| Crystal | Space group | Theory | Result |
|---|---|---|---|
| La6BiAs2P3 | C2/m | ML-HSE | predicted electronic band gap 0.00 eV |
| GaN(110) [F-43m]/ZnSc2S4(110) [Fd-3m] stack | - | ML-r²SCAN+rVV10 with HSE06 band edges | VBM of GaN relative to ZnSc2S4 -0.43 eV |